Crystal, Method, Remark, Result
amorphous 50SiO2-19Ta2O5-25MgO-6TiO2 (mol%), ML-r2SCAN, a learned potential made the glass, estimated electronic gap counting tail states 3.6 eV
a-Al0.5Si0.5O1.251N0.333, ML-r2SCAN, a learned potential made the glass, estimated electronic gap counting tail states 3.6 eV
amorphous Ge32Sb16Ga11Te41, ML-r2SCAN+D3, a learned potential made the glass, estimated electronic gap not counting tail states 1.0 eV
amorphous Si11Sb5Te84, ML-HSE06, a learned potential made the glass, estimated electronic gap not counting tail states 1.3 eV
a-Ga12Te36Se52, ML-r2SCAN+D3, a learned potential made the glass, estimated electronic gap not counting tail states 1.0 eV
a-Sb27Te73, ML-r2SCAN+D3, a learned potential made the glass, estimated electronic gap not counting tail states 0.9 eV
a-Si0.53La0.25Sc0.17Y0.05O1.611N0.103, ML-r2SCAN, a learned potential made the glass, estimated electronic gap counting tail states 3.9 eV
a-AlO0.879N0.414, ML-r2SCAN, a learned potential made the glass, estimated electronic gap counting tail states 3.0 eV
a-(TeO2)0.817(Sc2O3)0.183, ML-r2SCAN, a learned potential made the glass, estimated electronic gap counting tail states 2.6 eV
a-Ge22As8S70, ML-HSE06, a learned potential made the glass, estimated electronic gap not counting tail states 3.1 eV
a-(La2O3)0.538(SiO2)0.462, ML-r2SCAN, a learned potential made the glass, estimated electronic gap counting tail states 4.3 eV
a-Ge7As51Te13Se29, ML-r2SCAN+D3, a learned potential made the glass, estimated electronic gap not counting tail states 1.4 eV
a-Si14As15Se23S48, ML-r2SCAN+D3, a learned potential made the glass, estimated electronic gap not counting tail states 2.2 eV
amorphous As oxynitride with 27% N, ML-HSE06, a learned potential made the glass, estimated electronic gap counting tail states 3.3 eV
a-Ge15As17S68, ML-HSE06, a learned potential made the glass, estimated electronic gap not counting tail states 3.0 eV
amorphous Si53Mg41Ti6 oxide, ML-HSE06, a learned potential made the glass, estimated electronic gap counting tail states 4.6 eV
amorphous Si93Ti7 oxynitride with 27% N, ML-HSE06, a learned potential made the glass, estimated electronic gap counting tail states 3.3 eV
a-Ga3Se75S22, ML-r2SCAN+D3, a learned potential made the glass, estimated electronic gap not counting tail states 1.7 eV
a-Si70As30 (at.%), ML-HSE06, a learned potential made the glass, estimated electronic gap not counting tail states 2.0 eV
a-Ge45Se55, ML-r2SCAN+D3, a learned potential made the glass, estimated electronic gap not counting tail states 1.6 eV
a-Si₀.₅₄Ti₀.₃₅Al₀.₁₁O₁.₂₅N₀.₄₆, ML-r2SCAN, a learned potential made the glass, estimated electronic gap counting tail states 2.1 eV
a-Mg0.55Si0.45O0.74N0.473, ML-r2SCAN, a learned potential made the glass, estimated electronic gap counting tail states 3.1 eV
a-(SiO2)0.835(Sc2O3)0.099(MgO)0.066, ML-HSE06, a learned potential made the glass, estimated electronic gap counting tail states 5.7 eV
amorphous Ge43As13S36Te8, ML-r2SCAN+D3, a learned potential made the glass, estimated electronic gap not counting tail states 1.4 eV